ML estimates for possibly hypothetical materials:

We ran ML-r²SCAN on intermetallic Mg8NiRh2 (C2/m) and found that its elastic modulus c44 is 42.4 GPa.